Crystal  Symmetry  Case  Theory  Remark  Result
rhombohedral AlSi2As  R3m  -  ML-r2SCANh  -  static relative permittivity 10.7
orthorhombic Cu2ZnGeS4 (CZGeS)  Pmn21  germanium-site aluminum  ML-HSE06  further charges may be stable  E(0/1−) - E_VBM 0.08 eV
a-(Nb2O5)0.351(GeO2)0.649  -  -  ML-r2SCAN with HSE06's shift  a learned potential made the glass; this method failed a lab check  predicted optical gap E_opt from Tauc extrapolation 4.56 eV
junction between Si1−xGex (x = 0.1875) and Si1−xGex (x = 0.25), pseudomorphic on GaAs(110)  -  -  ML-HSE06 with spin–orbit coupling  this method failed a lab check  conduction band lineup (Si0.75Ge0.25 measured from Si0.8125Ge0.1875) 0.05 eV